Formula; Symmetry; Functional; Mean electron mass [electron masses]
BaO9Ti4; Pmmn, No. 59; ML-r2SCAN, without spin-orbit coupling, over all directions; 2.45
CH14CoN11O7; I41md, No. 109; ML-r2SCAN+rVV10; 20.1
Nb2SiO7; F222; ML-r2SCAN+rVV10; 1.14
C18H16FNO; P21, No. 4; ML-r2SCAN+rVV10; 6.5
Ba4Ge3La3N12U; P-1, No. 2; ML-r²SCAN; 12.9
B12H12Zr; C2/c, No. 15; ML-r²SCAN; 2.08
Nb6O26Ti5Zn; P2/m, No. 10; ML-r²SCAN; 1.72
BiCa2OSbSr2; I4mm, No. 107; ML-r2SCAN+rVV10; 0.225